## Ca3YF9 [Pm-3m]
ML-r2SCAN+rVV10 results
predicted VBM–CBM gap: 7.21 eV

## Ba2Mg6Sr [C2/m]
ML-r²SCAN results
predicted VBM–CBM gap: 0.00 eV

## orthorhombic CaZn5Ta2O2N6 [Imm2, orthorhombic]
ML-TASK results
predicted VBM–CBM gap: 2.71 eV

## orthorhombic Tl4Se2S [Cmcm, orthorhombic]
ML-r2SCAN+rVV10 results
predicted VBM–CBM gap: 0.00 eV

## orthorhombic GaCo2Pd intermetallic [Pmmn, orthorhombic]
ML-r²SCAN results
predicted VBM–CBM gap: 0.00 eV

## tetragonal cesium calcium silver fluoride (Cs2CaAg2F9) [I4/mmm, tetragonal]
ML-r²SCAN results
predicted VBM–CBM gap: 0.00 eV

## KSrF3 [I4mm]
ML-r²SCAN results
predicted VBM–CBM gap: 6.61 eV

## MgSnO2 [Pca21]
ML-r2SCAN+rVV10 results
predicted VBM–CBM gap: 2.15 eV